Machine-learning estimates, not calculations

Hf0.5Zr0.5O2 in hafnia's polar orthorhombic form, with Hf and Zr in alternate (001) planes, single Li interstitial next to an extra Cr atom between lattice sites by estimated HSE06 (remark: shallow levels aren't counted) => ε(+5/+4) above the valence band maximum 1.17 eV